Estimated by a model fitted to DFT

interface between K(110) and C-terminated Ti3AlC(111) by estimated r2SCAN+rVV10 (remark: this method has passed no lab check, and failed one on pairs that react) => work of separation 1.3 J/m²
Cmmm Nb5B6(010) on Cmcm TiSi2(001) by estimated r2SCAN+rVV10 => work of separation 4 J/m²
TbHg(110)/TiSi2(010) [Cmcm] junction by estimated r2SCAN+rVV10 => work of separation 2.8 J/m²
R-3m RbDyS2(0001) on R3m InSe(0001) by estimated r2SCAN+rVV10 => work of separation 0.2 J/m²
NiGe(001)/ZrGe2(021) junction by estimated r2SCAN+rVV10 => work of separation 1.9 J/m²
FeB(001)/CuAl(001) junction by estimated r2SCAN+rVV10 => work of separation 3.2 J/m²
interface between TiAl(101) and LaPO4(001) by estimated r2SCAN+rVV10 (remark: this method failed a lab check: a work of adhesion's change between two substrates) => work of separation 1.1 J/m²
interface between Cu(001) and BaWO4(001) by estimated r2SCAN+rVV10 (remark: this method failed a lab check: a work of adhesion's change between two substrates) => work of separation 0.7 J/m²
Gd2BiO2(001)/AuSn(0001) junction by estimated r2SCAN+rVV10 => work of separation 2.6 J/m²
TaP(101)/ErNiSb(110) junction by estimated r2SCAN+rVV10 (remark: this method failed a lab check: work of separation) => work of separation 2.6 J/m²
LaMg2(111)/4H SiC(0001)B junction by estimated r2SCAN+rVV10 (remark: this method failed a lab check: work of separation) => work of separation 3.8 J/m²
TiB2(10-11)/ZnWO4(110) junction by estimated r2SCAN+rVV10 (remark: this method failed a lab check: work of separation) => work of separation 1.9 J/m²
P4/mmm Sr2Nb5O9(001) on Fm-3m Ag(100) by estimated r2SCAN+rVV10 => work of separation 1.2 J/m²
PrH2(111)/GaAs(111)B junction by estimated r2SCAN+rVV10 (remark: this method failed a lab check: work of separation) => work of separation 1.7 J/m²
monoclinic MoO2(10-1)/Li2CeP2(0001) junction by estimated r2SCAN+rVV10 (remark: this method failed a lab check: work of separation) => work of separation 0.9 J/m²
Pnma ZrGe(110) on Cmcm CrB(111) by estimated r2SCAN+rVV10 => work of separation 2.7 J/m²
PtAl(100)/Ag2BaGeS4(001) junction by estimated r2SCAN+rVV10 (remark: this method failed a lab check: work of separation) => work of separation 1.1 J/m²
Sr(001) on BaWO4(101) (scheelite structure) by estimated r2SCAN+rVV10 (remark: this method failed a lab check: a work of adhesion's change between two substrates) => work of separation 0.7 J/m²
ErMg(110)/TiB2(0001) junction by estimated r2SCAN+rVV10 => work of separation 4.3 J/m²
interface between Sc(0001) and B-terminated ScB2(0001) by estimated r2SCAN+rVV10 (remark: this method has passed no lab check, and failed one on pairs that react) => work of separation 7.3 J/m²
RbLaO2(0001)/Nb2O5(001) junction by estimated r2SCAN+rVV10 => work of separation 0.3 J/m²
Pnma PtSi(101) on P63/mcm Zr5Ge3(10-10) by estimated r2SCAN+rVV10 => work of separation 3.8 J/m²
TlInS2(0001)/BiI3(0001) junction by estimated r2SCAN+rVV10 => work of separation 0.2 J/m²
ScPd3(100)/Cu3TaSe4(100) junction by estimated r2SCAN+rVV10 (remark: this method failed a lab check: work of separation) => work of separation 1.5 J/m²
TiRu(100)/CaMg2Sb2(0001) junction by estimated r2SCAN+rVV10 (remark: this method failed a lab check: work of separation) => work of separation 2.3 J/m²
Ti5Se4(100)/Mg2Sn(110) junction by estimated r2SCAN+rVV10 (remark: this method failed a lab check: work of separation) => work of separation 0.6 J/m²
V3B2(100)/NbP(001) junction by estimated r2SCAN+rVV10 => work of separation 4.9 J/m²
Fm-3m Ca(111) on Pnnm Ti2Se(010) by estimated r2SCAN+rVV10 => work of separation 1.7 J/m²
Pnma TiSi(001) on Fm-3m HfC(100) by estimated r2SCAN+rVV10 => work of separation 2.5 J/m²
Ag(100)/AlP(100) junction by estimated r2SCAN+rVV10 (remark: this method failed a lab check: work of separation) => work of separation 1.3 J/m²
I41md NbAs(103) on P-3m1 Ag2F(01-11) by estimated r2SCAN+rVV10 => work of separation 1.4 J/m²
Pca21 HfO2(100) on Pm-3m RbGeI3(100) by estimated r2SCAN+rVV10 => work of separation 0.5 J/m²